Estimates for ideal, clean interfaces

| formula | theory | remark | work of separation [J m⁻²] |
|---|---|---|---|
| I4/mcm Mo2B(101) on Pm-3m VTc(111) | ML-r2SCAN+rVV10 | - | 5.76 |
| Hf2Te(001) (C2/m) on a LaGa2(0001) (P6/mmm) substrate | ML-r2SCAN+rVV10 | - | 1.5 |
| Pm-3m TiRu(110) on Pm-3m YMg(111) | ML-r2SCAN+rVV10 | - | 2.7 |
| film of CuPd(110) on wurtzite-structured AlN(10−10) | ML-r2SCAN+rVV10 | this method failed its lab check | 2.47 |
| P4/mmm MnAl(201) on Pm-3n V3Ge(110) | ML-r2SCAN+rVV10 | - | 4.57 |
| W(100) (Pm-3n) on a Ti2O(10-10) (P-3m1) substrate | ML-r2SCAN+rVV10 | - | 5.76 |
| Au2O3(010) (Fdd2) on an AgCl(110) (Fm-3m) substrate | ML-r2SCAN+rVV10 | - | 1.6 |
| P21/m HfSe3(101) on I4/mmm Sr2ZnN2(001) | ML-r2SCAN+rVV10 | - | 0.79 |
| Cr2AlC(0001) (P6_3/mmc) on a TaC(100) (Fm-3m) substrate | ML-r2SCAN+rVV10 | - | 3.87 |
| ZnGeN2(010) (Pna2_1) on an InGaN2(010) (Pmc2_1) [wurtzite (10-10)] substrate | ML-r2SCAN+rVV10 | - | 2.11 |
| HfSiS(001) (P4/nmm) on a SiO2(001) (I-42d) substrate | ML-r2SCAN+rVV10 | this method failed a lab check: work of separation | 1.32 |
| TiS3(001) (P2_1/m) on a ZrSiO4(110) (I4_1/amd) substrate | ML-r2SCAN+rVV10 | - | 0.22 |